Estimated by a model fitted to DFT

Compound; Functional; Remark; Work of separation [J/m²]
Pm-3m PdCu3 (110) grown on Pm-3m SrZrO3 (110); surrogate r²SCAN+rVV10; this method failed a lab check: work of separation; 1.28
Im-3m W (100) grown on Fd-3m LuRh2 (100); surrogate r²SCAN+rVV10; -; 5.33
P4/nmm ThOTe (001) grown on I-42d ZnSnAs2 (100); surrogate r²SCAN+rVV10; -; 0.37
Fm-3m YB12(111) on I4/mcm W2B(101); surrogate r²SCAN+rVV10; -; 5.4
P2/c ZnWO4 (111) grown on P63mc MgTe (10-10); surrogate r²SCAN+rVV10; -; 0.65
I41/amd Sn (110) grown on Cmcm HfTe5 (010); surrogate r²SCAN+rVV10; -; 0.36
P63/mmc Ti2AlN (0001) grown on Fm-3m SnF3 (111); surrogate r²SCAN+rVV10; this method failed a lab check: work of separation; 2.91
I41/amd Sn (100) grown on Pm-3m SrHg (100); surrogate r²SCAN+rVV10; -; 1.54
Li(110) on B-ended NbB2(0001) (aluminium diboride structure); surrogate r²SCAN+rVV10; this method has passed no lab check, and failed one on pairs that react; 3.82
Pm-3m ThRh3(100) on I4/mcm Zr2Si(001); surrogate r²SCAN+rVV10; -; 5.8
P-421c Pd4Se (110) grown on Pm-3m NdCd (100); surrogate r²SCAN+rVV10; -; 4.11
Ni(001) on MoO2(100) (tugarinovite structure); surrogate r²SCAN+rVV10; this method has passed no lab check, and failed one on pairs that react; 2.3
Pnma Pt2Ge3 (001) grown on R3c Ag3AsS3 (11-20); surrogate r²SCAN+rVV10; this method failed a lab check: work of separation; 1.16
P4/mbm Hf3Ge2(100) on Pnma CuSbS2(100); surrogate r²SCAN+rVV10; this method failed a lab check: work of separation; 2.92
P6/mmm TiB2 (10-11) grown on P-3m1 HfTe2 (0001); surrogate r²SCAN+rVV10; -; 0.68
P4/nmm AcOCl (001) grown on Ibam Ba2ZnAs2 (010); surrogate r²SCAN+rVV10; -; 0.22